Estimates, from a fitted model

# ML-estimated bulk modulus [GPa]; ML-estimated melting point [K]
Ge1 Mn2 = 82 1200
O7 Tb2 Zr2 = 170 2500
Eu0.04Mn0.96Se2 = 52 1200
K2TiO3 = 53 1300
Gd1 Ge1 Ni4 = 141 1600
O3 Ru2 = 275 1600
Ca1 I2 O8 = 47.4 790
Co2 Sc3 Si2 = 115 1700
ZrSiO = 183 2100
Cu1 Ga1 Nd1 = 74 1200
MnBiO2I [I4/mmm] = 48.8 1200
Au0.6Pd0.4Te2 = 49.7 930
TmHPtO4 = 159 1500
Zn0.74Fe0.162Y0.018Mg0.08Al1.99O4 = 212 2000
Ca2As = 48.7 1800
Co4 Mn3 O15 Sb2 = 157 1600